Surrogate-model predictions

Within ML-estimated r²SCAN+rVV10, Fm-3m ThP(100) on P63/mmc Hf(10-10) is found to have a work of separation of 2.48 J/m². Within ML-estimated r²SCAN+rVV10, Ru (10-11) (P63/mmc)/PbBr2 (001) (Pnma) (remark: this method failed a lab check: work of separation) is found to have a work of separation of 1.09 J/m². NbTe4 (110) (P4/mcc)/TaAs (103) (I41md) was studied in ML-estimated r²SCAN+rVV10, where its work of separation equals 0.64 J/m². Within ML-estimated r²SCAN+rVV10, P63/mmc La(0001) on Pmmn Cu3Sn(100) is found to have a work of separation of 2.34 J/m². Within ML-estimated r²SCAN+rVV10, PdCoO2 (01-12) (R-3m)/TiAl (001) (P4/mmm) is found to have a work of separation of 4.73 J/m². Ni3Sn4 (001) (C2/m)/Pd20Te7 (01-12) (R-3) was studied in ML-estimated r²SCAN+rVV10, where its work of separation equals 2.29 J/m². Within ML-estimated r²SCAN+rVV10, PtGe (001) (Pnma)/Nb3Ge (100) (Pm-3n) is found to have a work of separation of 3.45 J/m². Pt2Ge (10-10) (P-62m)/Mo3Te4 (11-20) (R-3) was studied in ML-estimated r²SCAN+rVV10, where its work of separation equals 1.28 J/m². Within ML-estimated r²SCAN+rVV10, Pd (110) (Fm-3m)/Sr2Ru3O10 (10-1) (C2/m) is found to have a work of separation of 2.24 J/m². MgGeN2 (010) (Pna21)/Cu3NbS4 (110) (P-43m) was studied in ML-estimated r²SCAN+rVV10, where its work of separation equals 0.93 J/m². Within ML-estimated r²SCAN+rVV10, ThSe2 (100) (Pnma)/RuTe2 (100) (Pa-3) is found to have a work of separation of 0.6 J/m². Within ML-estimated r²SCAN+rVV10, Y3Ge5 (001) (Fdd2)/AlB2 (10-11) (P6/mmm) is found to have a work of separation of 1.79 J/m². Within ML-estimated r²SCAN+rVV10, F-43m BN(110) on R-3m CuGaO2(01-12) is found to have a work of separation of 0.64 J/m². Within ML-estimated r²SCAN+rVV10, Pm-3n W(100) on P63/mmc AuSn(10-11) is found to have a work of separation of 3.15 J/m². Within ML-estimated r²SCAN+rVV10, Ta2C (01-11) (P-3m1)/Ga2O3 (100) (C2/m) (remark: this method failed a lab check: work of separation) is found to have a work of separation of 1.95 J/m². Pb (100) (Fm-3m)/Ba2ZrO4 (001) (I4/mmm) was studied in ML-estimated r²SCAN+rVV10 (remark: this method failed a lab check: work of separation), where its work of separation equals 0.48 J/m². Within ML-estimated r²SCAN+rVV10, Pt (100) (Fm-3m)/SrBi2Ta2O9 (100) (Cmc21) (remark: this method failed a lab check: work of separation) is found to have a work of separation of 1.61 J/m². Within ML-estimated r²SCAN+rVV10, Fe (110) (Im-3m)/RbSmO2 (0001) (R-3m) (remark: this method failed a lab check: work of separation) is found to have a work of separation of 0.47 J/m². Within ML-estimated r²SCAN+rVV10, Pnnm NiSb2(010) on P-1 HfZrO4(001) [baddeleyite (001)] (remark: this method failed a lab check: work of separation) is found to have a work of separation of 0.6 J/m². Within ML-estimated r²SCAN+rVV10, Pd4Se (100) (P-421c)/ZrB2 (11-20) (P6/mmm) is found to have a work of separation of 4.39 J/m². Within ML-estimated r²SCAN+rVV10, R-3m LiPb(10-11) on I41md NbAs(001) is found to have a work of separation of 2.74 J/m². Within ML-estimated r²SCAN+rVV10, BeO (10-10) (P63mc)/Bi2GeO5 (110) (Cmc21) is found to have a work of separation of 1.2 J/m². Fm-3m LaP(100) on P4mm PbTiO3(210) was studied in ML-estimated r²SCAN+rVV10, where its work of separation equals 1.51 J/m². KCl (100) (Fm-3m)/CuPN2 (101) (I-42d) was studied in ML-estimated r²SCAN+rVV10, where its work of separation equals 0.91 J/m².